These calculated values have been blurred a little, so none is exact.

As for a film of PtV on SiO2 (remark: a learned potential made the glass), the unrelaxed work of separation with approximate r²SCAN comes out at 1.10 J/m².
In this work, the energy relative to the main interface site (in place of Ga, in the interior of In0.5Ga0.5P) for the Cd-on-Ga or Cd-on-In substitutional defect at the interface of In0.5Ga0.5P on (001) GaAs (1.56×10¹⁴ cm⁻²) at the approximate r²SCAN level is about 0.1 eV.
Q: What is the approximate HSE binding energy (positive if they attract) (Fermi level at mid-gap) for Pt_Si-Bi_Si in elemental silicon? A: about 0.37 eV.
Based on approximate HSE, the top of the highest hop in which the guest moves for La migration by the vacancy mechanism in In2O3 (Ia-3, bixbyite, on In's site, paired with a vacancy of In, charge -3) is estimated at about 1.7 eV.
At the approximate r²SCAN level, the lowest energy found relative to the nearest pair (charge -3, 4.17 Å apart) for C on O's site next to La on Zr's site in HfZrO4 (Pc, an ordered alloy) is about -0.61 eV.
The approximate r2SCAN+rVV10 with HSE06 band edges result for the valence offset (film less substrate) of a film of CaAgAs (10-10) (P-62m) on GeS (100) (Pnma) is 1.5 eV.
Applied to a ZnO (11-20) (P63mc)/TmOI (001) (P4/nmm) junction, approximate r2SCAN+rVV10 gives the work of separation as 0.10 J/m².
